According to ML-r2SCAN+rVV10, the magnesium selenate(011) surface (#63) has a specific surface energy of 0.7 J m-2.

At the ML-GGA-PBEsol level, Ba2SbZrO6 (Fm-3m) shows a ρ(300 K) of 32 uOhm cm.

According to ML-r²SCAN, largely disordered SrZr on amorphous Al2O3 with 7 O/nm² between them (remark: a learned potential made the glass; this method failed a lab check) has an effective metal work function of 3.0 eV.

At the ML-r²SCAN level, the BaMg8Hg16Cd7S32(103) surface (#121) shows a specific surface energy of 0.5 J m-2.

At the ML-r²SCAN level, Ca3In2N4 (#15) shows an ε(0) of 22.

According to ML-r2SCAN+rVV10, Fm-3m CoSi2(111) on Pca21 Bi2MoO6(100) (remark: this method failed a lab check) has a work of interfacial separation of 1.7 J m-2.

According to ML-r2SCAN+rVV10, a film of Cu(111) on fluorite-structured BaF2(110) (remark: this method failed a lab check) has a work of separation (WoS) of 0.4 J m-2.

According to ML-r2SCAN with HSE06 band edges, Hf(Zr) in zirconium tungstate (#198) (remark: further charges may be stable) has an acceptor ionization energy (-1/0) of 5.0 eV.